# Estimates from a network trained on simulations for real and hypothetical materials (not simulated directly)

Within ML-r²SCAN+U+rVV10 shifted to the HSE06 gap, AgCrBr4 (C2/m, No. 12) is found to have a threshold energy for direct absorption of 10 per micrometer of 2.33 eV.